Properties predicted by machine learning (not simulated directly):

Calculations on tetragonal MnPa4O10 in #87 with ML-r²SCAN+U yield an enthalpy of formation of -3.7 eV per atom.

Calculations on R-3c Al2O3(01-12) on C2/m GaTe(20-1) with ML-r²SCAN+rVV10 with HSE06 band edges yield a VBO (Al2O3 − GaTe) of -2.9 eV.

Calculations on the Eu interstitial in monoclinic YTa3N6 in #11 with an ML model of the study of a defect (r²SCAN, against HSE06's band edges) (remark: further charges may be stable) yield a mid-gap defect formation energy in the most favourable chemical-potential limit of 3.5 eV.

Calculations on amorphous Ta43Sb38La19 oxide with ML-HSE06 hybrid DFT (remark: a learned potential made the glass) yield an estimated band gap (tail states included) of 4.5 eV.

Calculations on Sr8Cu4As4P3N in Pmmn with ML-r²SCAN+rVV10 yield a modulus of rigidity (G) of 37 GPa.

Calculations on the (101) surface of Rh2PtSn in P4/mmm with ML-r2SCAN meta-GGA yield a specific surface energy of 1.8 J/m^2.

With ML-r2SCAN meta-GGA, we obtain for hexagonal La3Sc2Al6Cu4Au2 in #194 a Drude plasma frequency of 2.7 eV.

With ML-RPBE, we obtain for a (10-10)-oriented hexagonal TmZr5 surface in #189 a ΔE_H (RPBE) of -0.9 eV.

Calculations on tetragonal ordered In0.875Al0.125As in #111 with ML-r²SCAN+rVV10 yield a hole eff. mass of 0.4 m₀.

With ML-r2SCAN meta-GGA, we obtain for orthorhombic PtAu6In in #38 a Drude plasma frequency of 6.7 eV.

With ML-r2SCAN meta-GGA, we obtain for monoclinic In2Cd2O5 in #12 an enthalpy of formation of -1.5 eV per atom.

Calculations on monoclinic Rb2SrTi4O4(PO4)4 in #7 with ML-r²SCAN+U yield a bulk elastic modulus of 77 GPa.

Calculations on amorphous 22Al2O3·41.5ZrO2·36.6HfO2 with ML-r²SCAN with HSE06's shift (remark: a learned potential made the glass; this method failed a lab check) yield an estimated E_Tauc of 5.4 eV.

With ML-r2SCAN meta-GGA, we obtain for a (12-32)-oriented rhombohedral Sc8Sn12Ir6Rh9 surface in #148 a workfunction of 4.2 eV.

Calculations on antisite Si on the N sublattice in orthorhombic zinc silicon nitride in #33 with ML-r²SCAN with HSE06 band edges (remark: further charges may be stable) yield a (+1/0) charge transition level above the VBM of 1.9 eV.

Calculations on rhombohedral LaLu2RhO6 in #161 (T = 300 K) with ML-r2SCAN meta-GGA yield an isotopically pure lattice thermal conductivity of 4 W/(m K).